Surrogate-model predictions

At the surrogate HSE06 level, W on the Ga sublattice with the As-on-N substitution as its nearest neighbour in wurtzite GaN (remark: shallow levels aren't counted) shows a location of ε(+3/+2) above the valence band edge of 1.15 eV.
According to surrogate HSE06, La on Al's site next to a vacancy of Al in wurtzite AlN [P63mc] (remark: shallow levels aren't counted) has a ε(-1/-2) above the valence band maximum of 2.53 eV.
At the ML-predicted HSE06 level, the Ge_Al-W_Al pair in α-Al2O3 (remark: shallow levels aren't counted) shows a position of the -3/-4 level above the VBM of 7.92 eV.
At the ML-estimated HSE06 level, substitutional Sr on the Zn site and an extra Cl atom between lattice sites side by side in zinc-blende ZnSe (remark: shallow levels aren't counted) shows a transition level above valence band (+1/0) of 0.67 eV.
According to ML-HSE06, substitutional Sn on the C site and Pd occupying one C site on neighbouring sites in diamond (remark: shallow levels aren't counted) has a +2/+1 charge-state transition energy above the VBM of 0.45 eV.
According to surrogate HSE06, a Re_Be substitution paired with a Co_i interstitial in wurtzite BeO (remark: shallow levels aren't counted) has a thermodynamic charge transition level (-1/-2) from the valence band of 8.02 eV.
According to estimated HSE06, Ta on the Ca site beside N in place of one F atom in fluorite CaF2 (remark: shallow levels aren't counted) has a -1/-2 level, VBM-referenced of 9.03 eV.
According to surrogate HSE06, cadmium in place of one zirconium atom next to copper replacing a zirconium atom in HfZrO4 [Pc] (an ordered alloy) (remark: shallow levels aren't counted) has a ε(+1/0) referenced to the valence band edge of 0.59 eV.
At the estimated HSE06 level, substitutional chlorine on the phosphorus sublattice paired with a manganese interstitial in zinc-blende InP (remark: shallow levels aren't counted) shows a thermodynamic +2/+1 level above the valence band of 0.72 eV.
According to surrogate HSE06, N on O's site next to interstitial Cl in B4 ZnO (remark: shallow levels aren't counted) has a ε(+1/0) referenced to the valence band edge of 0.71 eV.
According to surrogate HSE06, Mo on Ce's site next to interstitial Cl in fluorite CeO2 (remark: shallow levels aren't counted) has a thermodynamic charge transition level (0/-1) from the valence band of 2.86 eV.
At the estimated HSE06 level, the V_Al defect immediately neighbouring the C-on-O substitution in rhombohedral LaAlO3 (remark: shallow levels aren't counted) shows a -3/-4 level relative to the VBM of 3.97 eV.
At the ML-estimated HSE06 level, a single F atom replacing O immediately neighbouring Na occupying one Si site in α-quartz SiO2 (remark: shallow levels aren't counted) shows a transition level for +2/+1 relative to the VBM of 0.39 eV.
At the surrogate HSE06 level, the Ca_Zr-Mg_Zr pair in monoclinic ZrO2 (remark: shallow levels aren't counted) shows a -2/-4 level relative to the VBM of 2.05 eV.
At the ML-estimated HSE06 level, Ga substituting for C next to an extra, interstitial F atom in 4H-SiC (remark: shallow levels aren't counted) shows a ε(+2/+1) − E_V of 0.56 eV.
At the ML-predicted HSE06 hybrid DFT level, Zr on Hf's site next to interstitial vanadium (V, which isn't a vacancy) in HfO2 [Pca21] (remark: shallow levels aren't counted) shows an acceptor level (0/-) above Ev of 4.86 eV.
At the ML-HSE06 level, Fe at a site normally held by Ga and one Li atom in an interstitial position on neighbouring sites in zinc-blende GaAs [F-43m] (remark: shallow levels aren't counted) shows a thermodynamic charge transition level (+1/0) from the valence band of 0.13 eV.
At the estimated HSE06 level, the nearest-neighbour configuration of substitutional O on the Ge site and a single H interstitial in zinc-blende SiGe [F-43m] (an ordered alloy) (remark: shallow levels aren't counted) shows a ε(+1/0) above the valence band maximum of 0.72 eV.
According to ML-predicted HSE06, the Ca_Ga-Sn_Ga complex in β-Ga2O3 (remark: shallow levels aren't counted) has a +1/0 ionization level above the VBM of 0.48 eV.
According to surrogate HSE06, C on S's site next to interstitial Na in 2H-MoS2 (remark: shallow levels aren't counted) has an energy of the +1/0 transition above the valence band top of 0.2 eV.
At the surrogate HSE06 level, C occupying one S site and the Na_i defect side by side in tungstenite (WS2) [P63/mmc] (remark: shallow levels aren't counted) shows a transition level above valence band (0/-1) of 0.63 eV.
According to estimated HSE06, a Co interstitial next to an O interstitial in silicon (remark: shallow levels aren't counted) has a +1/0 thermodynamic level (from VBM) of 1.11 eV.
According to ML-estimated HSE06, a Re_Al substitution beside F at an As site in zinc-blende AlAs (remark: shallow levels aren't counted) has a location of ε(-1/-2) above the valence band edge of 1.92 eV.
At the surrogate HSE06 level, nitrogen replacing an oxygen atom beside substitutional carbon on the oxygen sublattice in argutite (GeO2) (remark: shallow levels aren't counted) shows a thermodynamic 0/-1 level above the valence band of 2.82 eV.
According to ML-HSE06, the Hf_B-Li_i complex in h-BN (remark: shallow levels aren't counted) has a +1/0 ionization level above the VBM of 3.07 eV.
At the ML-predicted HSE06 level, cadmium on the tungsten site next to a titanium atom occupying a tungsten site in 2H-WSe2 [P63/mmc] (remark: shallow levels aren't counted) shows a -2/-3 ionization level above the VBM of 1.26 eV.
At the ML-HSE06 level, the Cl_O-Mn_Sc pair in bixbyite Sc2O3 (remark: shallow levels aren't counted) shows a transition level above valence band (+3/+2) of 0.38 eV.
At the surrogate HSE06 level, a nearest-neighbor pair of an Y_Si substitution and Lu replacing a Hf atom in hafnon (HfSiO4) (remark: shallow levels aren't counted) shows a transition level for -1/-2 relative to the VBM of 1.58 eV.
According to estimated HSE06, a complex of Fe substituting for Ga and Zn at a Ga site in zinc-blende GaP (remark: shallow levels aren't counted) has a (0/-1) level measured from the valence band maximum of 0.19 eV.